Estimates, from a fitted model

For each compound: ML-estimated formation enthalpy [eV/atom]; ML-estimated Young's modulus [GPa]
La3Cd6P2Cl15: -1.73 36
NPt [P4/mmm, #123]: 0.38 220
K2Cd2Si2O7: -2.39 90
HfN1.1O0.1: -2.01 380
SrPbI4: -1.21 20
O7Pr2Ti2 [Fd-3m]: -3.62 230
Ni5Pd: -0.03 200
Cu2NbSn: -0.13 120
CdFe: 0.15 110
HfBr2 [Pnma, #62]: -1.41 49
AlGa5Ni2O11: -2.22 230
Eu2Pd2O7: -1.88 190
ScMn5VPd2: -0.31 150
RbTbF4: -3.97 63
NiClO4: -0.50 75
Zr2NiO5: -3.11 210
Sr2Ge2S6: -1.31 50
Ge2Co: -0.14 180
La3Pd4 [R-3]: -0.89 56
H2HgTe2O6: -0.96 38
Ca2MnSn [Fm-3m, #225]: -0.50 62
NaSrCr2O6: -2.37 120
Cr4Pb: 0.19 160
NaLi2FeSi2O7: -2.60 100